Rough figures, taken from calculations and perturbed at random

Task: estimate the approximate HSE06 hybrid DFT result for a pair made of an aluminum-on-hafnium substitution and a titanium-on-hafnium substitution in monoclinic hafnium oxide.
Answer: (3−/2−) triple acceptor level above the valence band 5.65 eV